Estimates for ideal, clean interfaces

Formula, Functional, Remark, W_sep [J/m2]
ZrH2(101) covered by MgB2(10-10), ML-estimated r²SCAN+rVV10, -, 4.3
NbSb2(10-1) covered by Ir(111), ML-estimated r²SCAN+rVV10, -, 2.7
film of Ga(010) on RuB2(110) (ruthenium diboride type), ML-estimated r²SCAN+rVV10, "this method has passed no lab check, and failed one on pairs that react", 2.4
MgCl2(0001) covered by cubic GeTe(100), ML-estimated r²SCAN+rVV10, -, 0.2
LiOH(001) covered by Tl2PtCl6(100), ML-estimated r²SCAN+rVV10, -, 0.2
CuAl2(110) covered by hexagonal La(0001), ML-estimated r²SCAN+rVV10, -, 2.6
Pnma IrGe(001) on I4/mmm Tb2O2Te(101), ML-estimated r²SCAN+rVV10, this method failed a lab check: work of separation, 1.4
hexagonal MoTe2(0001) covered by MgBe2N2(0001), ML-estimated r²SCAN+rVV10, -, 0.4